crystal, symmetry, case, theory, remark, result
Ge3SbTe4Y8, "R-3m, no. 166", -, ML-r²SCAN+rVV10, -, plasma frequency 2.79 eV
La4NiTe5(100) surface, "I4, no. 79", -, ML-r²SCAN+rVV10, -, work function 3.22 eV
Pm-3m VRh3(100) on R-3m NaHoS2(0001), -, -, ML-r²SCAN+rVV10 with HSE06 band edges, this method failed a lab check; 4f levels left out, electron barrier 0.98 eV
Al2BaSe4, "Cccm, no. 66", -, ML-HSE06 hybrid DFT, -, electronic permittivity 4.67
La3Au3As4, I-43d, (100) surface, ML-r2SCAN meta-GGA, -, surface energy 0.89 J/m2
As6RhZn, "C2/m, no. 12", -, ML-r2SCAN meta-GGA, -, bulk modulus 90 GPa
Ca3O6Te, "R-3, no. 148", V_{Te}, ML-r²SCAN with HSE06 band edges, further charges may be stable, transition level above valence band (0/-1) 2.43 eV
H-terminated diamond(111) with a Mo3P overlayer, -, -, ML-r²SCAN with HSE06 band edges, this method failed a lab check, electron barrier 4.79 eV
Al7Fe5RhTe31Zr33, "Cm, no. 8", -, ML-r2SCAN meta-GGA, -, plasma energy in r2SCAN 1.10 eV
Cl5F5Fr2Na8, "P312, no. 149", -, ML-r²SCAN+rVV10, -, hole mass 5.3 m_e
AgBiMo2O8(100) surface, "P2/c, no. 13", -, ML-r2SCAN meta-GGA, -, ionization energy 5.85 eV
amorphous Sc37Ta33S30 oxynitride with 17% N, -, -, ML-r2SCAN meta-GGA, a learned potential made the glass, predicted gap with tail states 2.93 eV